These notes report only estimates from a machine-learned model of what the named methods would give, not calculations or measurements. Some random noise has been added.

The surrogate r2SCAN prediction for the minimum segregation energy (interface minus semiconductor interior, at the most favourable site) of an interface between HfMo2 and SiGe(001) containing an extra Ta atom between lattice sites (remark: an idealized interface) is about -3.11 eV.
Within surrogate r2SCAN, the segregation energy (minimum dopant energy over interface sites minus its energy within the semiconductor) for Ga at a site normally held by Ge located at the Ge(111)/Y (hcp) boundary (remark: an idealized interface) comes to -0.7 eV.
For reference, the surrogate r2SCAN solute segregation energy (energy with the dopant at its preferred interface site less that with it in the semiconductor) for an interstitial S atom at the interface of Y3Si5 on SiGe(001) (remark: an idealized interface) is -2.97 eV.
In the case of the Ti3Sb/SiGe(001) interface with In on the Si sublattice (remark: an idealized interface), the dopant segregation energy (positive if the dopant prefers the semiconductor interior to every interface site) from surrogate r2SCAN is about -0.67 eV.
Property: bulk-to-interface segregation energy; system: Be on a host lattice site at the buried interface of NbGe2-covered Si(111) (remark: an idealized interface); surrogate r2SCAN value: about -1.8 eV.
For one P atom in place of a host Si atom at the interface of HfGa3 on Si(110) (remark: an idealized interface), the segregation energy per dopant atom at the surrogate r2SCAN level of theory is about -0.79 eV.
In this work, the segregation energy (final minus initial energy as the dopant leaves the semiconductor interior for the best interface site) for the Cl_i defect at the buried interface of ZrGe (FeB type)-covered Si(111) (remark: an idealized interface) at the surrogate r2SCAN level is -1.4 eV.
